Surrogate-model predictions

We ran estimated r2SCAN on interstitially diffusing Mo carrying total charge 0 in ZnTe (zinc-blende) and found that its activation energy for migration is 1.05 eV.

When the F-on-C substitution adjacent to As substituting for C in 4H-SiC (P63mc) is calculated with ML-predicted HSE06 (remark: shallow levels aren't counted), the transition level below conduction band (+4/+2) is 2.86 eV.

When C_int in charge state 0 in ZnO (P63mc) (wurtzite) is calculated with estimated r2SCAN, the energy barrier for diffusion (excluding formation) is 1.45 eV.

We ran ML-predicted HSE06 on the Ge-on-C substitution paired with an extra Be atom between lattice sites at nearest-neighbour distance in diamond (C) and found that its fixed-charge binding energy for Ge_C(0) + Be_i(+1) → Ge_C–Be_i(+1) is -0.12 eV.